{"compound": "TlHgSe", "space_group": "C2/m", "method": "ML-r2SCAN+rVV10", "mean κ_lat at 300 K with no phonon–isotope scattering (r2SCAN phonon BTE) [W/(m K)]": 0.6}
{"compound": "ZrCo3O5", "space_group": "Pc, No. 7", "system": "temp. 300 K", "method": "ML-r2SCAN meta-GGA", "lattice thermal conductivity κl in the absence of isotopic disorder [W/(m K)]": 4}
{"compound": "TlY6Na3Se3S8", "space_group": "P-1, No. 2", "system": "temperature: 300", "method": "ML-r2SCAN meta-GGA", "mean κ_lat at 300 K with no phonon–isotope scattering (r2SCAN phonon BTE) [W/(m K)]": 1.4}
{"compound": "YTaPb3O8", "space_group": "P21/c", "method": "ML-r2SCAN meta-GGA", "mean κ_lat at 300 K with no phonon–isotope scattering (r2SCAN phonon BTE) [W/(m K)]": 1.4}
{"compound": "Mn2HgMg2Se5", "space_group": "C2, No. 5", "system": "temperature: 300", "method": "ML-r2SCAN meta-GGA", "mean κ_lat at 300 K with no phonon–isotope scattering (r2SCAN phonon BTE) [W/(m K)]": 1.8}
{"compound": "HfW2S6", "space_group": "C2/c, No. 15", "system": "temperature: 300", "method": "ML-r2SCAN+rVV10", "mean κ_lat at 300 K with no phonon–isotope scattering (r2SCAN phonon BTE) [W/(m K)]": 25}
{"compound": "Ni15Cu2Al7Mn7O38", "space_group": "Ima2, No. 46", "system": "temp. 300 K", "method": "ML-r2SCAN+U", "lattice thermal conductivity κl in the absence of isotopic disorder [W/(m K)]": 7}
{"compound": "cotunnite-type europium dichloride", "system": "temp. 300 K", "method": "ML-r2SCAN meta-GGA", "lattice thermal conductivity κl in the absence of isotopic disorder [W/(m K)]": 0.9}
{"compound": "LaHS", "space_group": "P-6m2, No. 187", "system": "temp. 300 K", "method": "ML-r2SCAN meta-GGA", "lattice thermal conductivity κl in the absence of isotopic disorder [W/(m K)]": 18}
{"compound": "Li2MnSiO4", "space_group": "P-1", "method": "ML-r2SCAN meta-GGA", "mean κ_lat at 300 K with no phonon–isotope scattering (r2SCAN phonon BTE) [W/(m K)]": 7}
{"compound": "LiSSe", "space_group": "C2/m, No. 12", "system": "temp. 300 K", "method": "ML-r2SCAN+rVV10", "lattice thermal conductivity κl in the absence of isotopic disorder [W/(m K)]": 2.8}
{"compound": "ReMoVSe6", "space_group": "P6_3/m, No. 176", "system": "temperature: 300", "method": "ML-r2SCAN+rVV10", "mean κ_lat at 300 K with no phonon–isotope scattering (r2SCAN phonon BTE) [W/(m K)]": 19}
{"compound": "Ga2ZnSrS5", "space_group": "P1, No. 1", "system": "temperature: 300", "method": "ML-r2SCAN+rVV10", "mean κ_lat at 300 K with no phonon–isotope scattering (r2SCAN phonon BTE) [W/(m K)]": 1.5}
{"compound": "Zn32S31", "space_group": "P-43m", "system": "at 300 K", "method": "ML-r2SCAN+rVV10", "lattice thermal conductivity κl in the absence of isotopic disorder [W/(m K)]": 20}
{"compound": "AlZnGeN3", "space_group": "Pna2_1, No. 33", "method": "ML-r2SCAN meta-GGA", "mean κ_lat at 300 K with no phonon–isotope scattering (r2SCAN phonon BTE) [W/(m K)]": 69}
{"compound": "TlAl3Se6", "space_group": "C2/m, No. 12", "method": "ML-r2SCAN meta-GGA", "mean κ_lat at 300 K with no phonon–isotope scattering (r2SCAN phonon BTE) [W/(m K)]": 0.8}
{"compound": "FeMnS2", "space_group": "P-4m2, No. 115", "system": "temp. 300 K", "method": "ML-r2SCAN+rVV10", "lattice thermal conductivity κl in the absence of isotopic disorder [W/(m K)]": 11}
{"compound": "Sr6Ca2Hf9Zr3O32", "space_group": "P-1", "system": "at 300 K", "method": "ML-r2SCAN meta-GGA", "lattice thermal conductivity κl in the absence of isotopic disorder [W/(m K)]": 3}
{"compound": "CsP3O8", "space_group": "C2/c, No. 15", "system": "temp. 300 K", "method": "ML-r2SCAN meta-GGA", "lattice thermal conductivity κl in the absence of isotopic disorder [W/(m K)]": 1.4}
{"compound": "NaGeB3", "space_group": "R-3m", "system": "temperature: 300", "method": "ML-r2SCAN meta-GGA", "mean κ_lat at 300 K with no phonon–isotope scattering (r2SCAN phonon BTE) [W/(m K)]": 16}
{"compound": "ordered CsGdSe1.5S0.5", "space_group": "P3m1, No. 156", "method": "ML-r2SCAN+rVV10", "mean κ_lat at 300 K with no phonon–isotope scattering (r2SCAN phonon BTE) [W/(m K)]": 2.6}
{"compound": "CoBiSO6", "space_group": "P-31c, No. 163", "system": "temp. 300 K", "method": "ML-r2SCAN+U", "lattice thermal conductivity κl in the absence of isotopic disorder [W/(m K)]": 7}
{"compound": "Cd8Se3S3O2", "space_group": "P-4m2", "method": "ML-r2SCAN+rVV10", "mean κ_lat at 300 K with no phonon–isotope scattering (r2SCAN phonon BTE) [W/(m K)]": 2.9}
{"compound": "magnesium thioaluminate (MgAl2S4)", "space_group": "P4_122, No. 91", "system": "temperature: 300", "method": "ML-r2SCAN+rVV10", "mean κ_lat at 300 K with no phonon–isotope scattering (r2SCAN phonon BTE) [W/(m K)]": 14}